Estimated by a model fitted to DFT

Calculations on orthorhombic SrSnO$_{3}$(001) covered by cubic Fe$_{3}$O$_{4}$(110) with ML-r²SCAN+rVV10 (remark: this method failed a lab check: work of separation) yield a work of separation of 2.74 J/m².
Calculations on I4/mmm Li2CN2(100) on P42/mnm SnO2(110) with ML-r²SCAN+rVV10 yield a work of separation of 1.17 J/m².
With ML-r²SCAN+rVV10, we obtain for hexagonal Pm(0001) covered by hexagonal Ti$_{3}$Se$_{4}$(10$\bar{1}$0) a work of separation of 1.94 J/m².
Calculations on cubic CoCr$_{2}$O$_{4}$(100) covered by α-Al(110) with ML-r²SCAN+rVV10 (remark: this method failed a lab check: work of separation) yield a work of separation of 2.67 J/m².
Calculations on cubic MnO(100) covered by cubic YSb(100) with ML-r²SCAN+rVV10 (remark: this method failed a lab check: work of separation) yield a work of separation of 1.14 J/m².
Calculations on Pm-3m YPd3(100) on Pnma MgB4(101) with ML-r²SCAN+rVV10 (remark: this method failed a lab check: work of separation) yield a work of separation of 2.85 J/m².
With ML-r²SCAN+rVV10, we obtain for tetragonal Mo$_{2}$N(001) covered by tetragonal SrGa$_{4}$(112) a work of separation of 2.58 J/m².
Calculations on rhombohedral KPrTe$_{2}$(10$\bar{1}$4) covered by cubic RuSi(100) with ML-r²SCAN+rVV10 yield a work of separation of 1.43 J/m².
Calculations on Pm-3m CoGa(110) on Pnma Co2Si(100) with ML-r²SCAN+rVV10 yield a work of separation of 3.59 J/m².
With ML-r²SCAN+rVV10, we obtain for hexagonal InGaO$_{3}$(10$\bar{1}$2) covered by trigonal TiTe$_{2}$(0001) (remark: this method failed a lab check: work of separation) a work of separation of 0.38 J/m².
With ML-r²SCAN+rVV10, we obtain for orthorhombic P(010) covered by thortveitite-type In$_{2}$Si$_{2}$O$_{7}$(010) a work of separation of 0.62 J/m².
With ML-r²SCAN+rVV10, we obtain for cubic Ar(100) covered by cubic TmMg(100) (remark: this method failed a lab check: work of separation) a work of separation of 0.24 J/m².
With ML-r²SCAN+rVV10, we obtain for hexagonal GaN(10$\bar{1}$0) covered by D8m V$_{5}$Si$_{3}$(101) (remark: this method failed a lab check: work of separation) a work of separation of 2.91 J/m².
With ML-r²SCAN+rVV10, we obtain for monoclinic HfSe$_{3}$(10$\bar{1}$) covered by cubic LaAlO$_{3}$(110) a work of separation of 0.84 J/m².
With ML-r²SCAN+rVV10, we obtain for hexagonal Be(10$\bar{1}$0) covered by hcp Er(0001) a work of separation of 3.15 J/m².
Calculations on C15 PrPt$_{2}$(110) covered by cubic HoTl(110) with ML-r²SCAN+rVV10 yield a work of separation of 2.95 J/m².
Calculations on Fm-3m TiN(100) on Cmcm ZrSi2(001) with ML-r²SCAN+rVV10 yield a work of separation of 1.77 J/m².
With ML-r²SCAN+rVV10, we obtain for HfO$_{2}$(010) (Pbca) covered by orthorhombic Y$_{3}$TaO$_{7}$(010) a work of separation of 2.05 J/m².
With ML-r²SCAN+rVV10, we obtain for cubic CsPbF$_{3}$(110) covered by anti-K2NiF4-type Ca$_{4}$Bi$_{2}$O(001) a work of separation of 0.61 J/m².
Calculations on tetragonal MoB(001) covered by NaCl-type TbTe(100) with ML-r²SCAN+rVV10 yield a work of separation of 1.9 J/m².
With ML-r²SCAN+rVV10, we obtain for I-42d MgSiAs2(110) on R-3 TiNb3O6(10-11) a work of separation of 1.09 J/m².
Calculations on Ag(001) on Ga2O3(11−20) (corundum structure) with ML-r²SCAN+rVV10 (remark: this method failed a lab check: a work of adhesion's change between two substrates) yield a work of separation of 1.09 J/m².
Calculations on Pnma Pt3Ge2(100) on P-3m1 MgBr2(0001) with ML-r²SCAN+rVV10 (remark: this method failed a lab check: work of separation) yield a work of separation of 0.37 J/m².
Calculations on Al(111) on Ca-ended CaZrO3(010) (orthorhombic perovskite structure) with ML-r²SCAN+rVV10 (remark: this method failed a lab check: a work of adhesion's change between two substrates) yield a work of separation of 1.22 J/m².
Calculations on Cmcm NaAlF4(010) on Pna21 CdP2(100) with ML-r²SCAN+rVV10 yield a work of separation of 0.28 J/m².
Calculations on cubic TiRu(110) covered by cubic CoSi(100) with ML-r²SCAN+rVV10 yield a work of separation of 4.45 J/m².
With ML-r²SCAN+rVV10, we obtain for rhombohedral ZnTiO$_{3}$(10$\bar{1}$4) covered by cubic RuAl(110) (remark: this method failed a lab check: work of separation) a work of separation of 1.75 J/m².
With ML-r²SCAN+rVV10, we obtain for Pm-3m NdB6(111) on Fm-3m Ca(111) a work of separation of 1.5 J/m².
Calculations on Cu(001) on a C-terminated Ti$_{3}$AlC(001) substrate with ML-r²SCAN+rVV10 (remark: this method has passed no lab check, and failed one on pairs that react) yield a work of separation of 2.87 J/m².
With ML-r²SCAN+rVV10, we obtain for hexagonal BN(0001) covered by B2 TmTl(111) (remark: this method failed a lab check: work of separation) a work of separation of 0.54 J/m².
With ML-r²SCAN+rVV10, we obtain for hexagonal Ta$_{4}$AlC$_{3}$(0001) covered by cubic ZrRh$_{3}$(100) a work of separation of 5.91 J/m².
With ML-r²SCAN+rVV10, we obtain for Fm-3m HgF2(110) on F-43m BeTe(110) a work of separation of 2.91 J/m².